MgMn3O12Sn4 (space group Im-3, #204) | ML-hybrid DFT (HSE06) | high-frequency dielectric constant: 4.09
LaLu8Hf6V3O33 (space group P-1) | ML-hybrid DFT (HSE06) | high-frequency dielectric constant: 4.32